Formula  Symmetry  System  Method  Remark  Result
BaSn0.25Ti0.75O3/Ba0.5Ca0.5ZrO3 on SrTiO3(001)  -  -  an ML model of a dielectric-dependent hybrid+SOC  this method failed a lab check  hole barrier from the first layer into the second 0.42 eV
CuRuO3  R3c  -  ML-r²SCAN  without LO-TO splitting  highest zone-center phonon 657 cm⁻¹
Zr16Au17Ge15  I-43m  neutral Ge vacancy, Ge-rich  ML-r²SCAN  -  formation energy 2.37 eV
MoSi2  I4/mmm  Si diffusing interstitially, path: the easiest  ML-r2SCAN on a learned potential's paths  -  migration barrier 0.48 eV
a-SiO2/a-HfO2 heterostructure with a ternary oxide interlayer of 75 cation% Ba and 25 cation% In  -  -  ML-r²SCAN  a learned potential made the glass; this method failed a lab check; the HfO2 is largely crystalline  threshold shift -1.149 V
SbOF3  P2_12_12_1  -  ML-r²SCAN  -  electronic permittivity 2.60
amorphous YSiLaON (21.1 at.% Y, 12.3 at.% Si, 6.4 at.% La, 48.7 at.% O and 11.4 at.% N)  -  -  an ML model of a learned potential  -  density 4.76 g/cm³
C8H8Cu2O8  Pc  (010) surface plane, from the bulk band edges  ML-HSE06  -  ionization energy 7.36 eV